Estimated by a model fitted to DFT

## HfZrO4 (space group Pc), Sr substituting for Hf next to the Lu-on-Hf substitution, an ordered alloy
surrogate HSE06 results
binding energy (attraction positive) for Lu_Hf(-1) + Sr_Hf(+1) → Lu_Hf–Sr_Hf(0): 0.38 eV

## baddeleyite (ZrO2), Al on Zr's site next to interstitial O
ML-HSE06 results
energy gain upon Al_Zr(-1) + O_i(+1) → Al_Zr–O_i(0): 1.13 eV

## 3C-SiC, vanadium at the silicon position paired with phosphorus at the silicon position
ML-predicted HSE06 results
pairing energy (energy released on pairing) for Fermi energy at mid-gap: 0.09 eV

## β-Ga2O3 (space group C2/m), interstitial vanadium complexed with zinc replacing gallium
ML-predicted DFT-HSE06 results
pair binding energy (Zn_{Ga}⁻¹ + vanadium_{i}⁺² ⇌ (Zn_{Ga}-vanadium_{i})⁺¹, isolated defects minus complex): 1.16 eV

## bulk 2H-WS2, extra Co atom between lattice sites adjacent to the S vacancy
ML-estimated HSE06 results
binding energy (positive if they attract) (v_S(-1) + Co_i(0) → v_S–Co_i(-1)): 1.49 eV

## wurtzite GaN, first-neighbour pair formed by Br substituting for N and a single K interstitial
ML-predicted HSE06 results
binding energy (Fermi level at the valence band's top): -0.83 eV

## bixbyite In2O3 (space group Ia-3), Nb on In's site next to a vacancy of O
ML-estimated HSE06 results
complex binding energy, Nb_In(+2) + v_O(+2) → Nb_In–v_O(+4): -1.28 eV

## CuAu-I ordered InGaAs2 (space group P-4m2), S occupying one As site adjacent to B on the Ga sublattice, an ordered alloy
surrogate HSE06 results
energy gain upon B_Ga(0) + S_As(+1) → B_Ga–S_As(+1): -0.25 eV

## litharge-type SnO, nearest-neighbor pair of Mg replacing a Sn atom and an As atom occupying an O site
estimated HSE06 results
binding energy (positive if they attract) (Fermi level at mid-gap): 0.28 eV

## rock-salt MgO, Ni on the Mg site beside F in place of one O atom
ML-estimated HSE06 results
stabilization energy of the pair in F_O(+1) + Ni_Mg(0) → F_O–Ni_Mg(+1): 0.13 eV

## germanium, Mn interstitial next to the F interstitial
estimated HSE06 results
neutral-state association energy: 1.36 eV

## α-Al2O3, Cu interstitial next to a single Hf atom replacing Al
surrogate HSE06 results
binding energy for all-neutral constituents: 2.36 eV

## wurtzite BeO, substitutional Zr on the Be site immediately neighbouring the V_O defect
ML-HSE06 results
defect-pair binding energy for Zr_Be(0) + v_O(-2) → Zr_Be–v_O(-2): 5.97 eV

## bixbyite Y2O3, Li_Y-Zr_Y pair
ML-estimated HSE06 results
charge-conserving binding energy for Li_Y(-2) + Zr_Y(0) → Li_Y–Zr_Y(-2): 0.29 eV

## rutile SnO2 (space group P42/mnm), complex of Ni at a Sn site and Ta substituting for Sn
ML-HSE06 results
binding energy of the 0 complex: 0.71 eV

## Cu2O (space group Pn-3m), complex of boron substituting for copper and a chlorine atom occupying an oxygen site
ML-HSE06 results
neutral binding energy: 0.57 eV